Approximate values from a learned model for possibly hypothetical materials.

Hf3Hg24Sb2As6 (P63/mmc) | ML-r²SCAN | vibrational contribution to the free energy at 50 K 10.7 meV/atom
PrCoO3 (Pnma) | ML-r²SCAN | vibrational contribution to the free energy at 50 K 62.8 meV/atom
ScPt2 (P6_3/mmc, no. 194) | ML-r²SCAN | vibrational contribution to the free energy at 50 K 23.4 meV/atom
scandium molybdate (Sc2Mo3O12) (C2/c, no. 15) | ML-r²SCAN | vibrational contribution to the free energy at 50 K 73.5 meV/atom
Ca2Ga2O5 (P-3m1, no. 164) | ML-r2SCAN+rVV10 | vibrational contribution to the free energy at 50 K 63.9 meV/atom
CsCd(AsO2)3 (R3) | ML-r²SCAN | vibrational contribution to the free energy at 50 K 54.7 meV/atom
tungsten thiotetrabromide (WSBr4) (I4, no. 79) | ML-r2SCAN+rVV10 | vibrational contribution to the free energy at 50 K 27.2 meV/atom
Li4CoP2S7 (R3m) | ML-r²SCAN | vibrational contribution to the free energy at 50 K 48.7 meV/atom
Gd2NBr3 (Pbcn, no. 60) | ML-r²SCAN | vibrational contribution to the free energy at 50 K 30.5 meV/atom
AgSn3Te4 (I4/mmm) | ML-r2SCAN+rVV10 | vibrational contribution to the free energy at 50 K 12.8 meV/atom
ZnPtTeO6 (P-31c, no. 163) | ML-r²SCAN | vibrational contribution to the free energy at 50 K 73.5 meV/atom
Na7LiH8O8 (P1) | ML-r²SCAN | vibrational contribution to the free energy at 50 K 135.8 meV/atom
Sr2Ag2In (C2/m, no. 12) | ML-r²SCAN | vibrational contribution to the free energy at 50 K 14.5 meV/atom
Sc3Co4Ge7 (P4_2/mmc, no. 131) | ML-r²SCAN | vibrational contribution to the free energy at 50 K 34.0 meV/atom
SbNi2CoO6 (R3, no. 146) | ML-r2SCAN+U | vibrational contribution to the free energy at 50 K 71.8 meV/atom
Ba6Cr3Ag3P8S21 (C2, no. 5) | ML-r2SCAN+rVV10 | vibrational contribution to the free energy at 50 K 39.7 meV/atom